According to an ML model of a dielectric-dependent hybrid + SOC, a LaScO₃/BaTiₓGe₁₋ₓO₃ (x = 0.25) heterostructure on a (001) SrSnO₃ substrate (remark: this method failed a lab check) has an electron barrier from the first layer into the second of -3.04 eV.
According to ML-DFT-r2SCAN, Ru₂Pd₂MoCu in No. 155 has a plasma frequency of 4.76 eV.